Estimates for ideal, clean interfaces

P63/mmc Ru2B3(10-12) on R-3m Bi2Se3(0001); ML-r2SCAN+rVV10 (remark: this method failed a lab check: work of separation); work of separation: 1.08 J/m²
P63/mcm Zr5Al3C(0001) on Fm-3m Ag(111); ML-r2SCAN+rVV10; work of separation: 2.51 J/m²